crystal & method & remark & n-type SBH [eV] \\
\hline
PtGa2 on 6H-SiC(0001) & ML-r²SCAN with HSE06 band edges & this method failed a lab check & 1.38 \\